Within ML-r²SCAN+rVV10 with HSE06 band edges, the ZrSiO₄ (110)/AuBr (001) interface is found to have a valence offset (film less substrate) of -3.52 eV.
the Ca₄As₂O (001)/Cs₂SnCl₆ (110) interface was studied in ML-r²SCAN+rVV10 with HSE06 band edges, where its valence offset (film less substrate) equals 3.45 eV.
Within ML-r²SCAN+rVV10 with HSE06 band edges, the SrAl₄O₇ (100)/BaZnO₂ (10-10) interface, coincidence cell 2 is found to have a valence offset (film less substrate) of -0.76 eV.
the Ba₃MgNb₂O₉ (0001)/MgBr₂ (0001) interface was studied in ML-r²SCAN+rVV10 with HSE06 band edges, where its valence offset (film less substrate) equals 3.11 eV.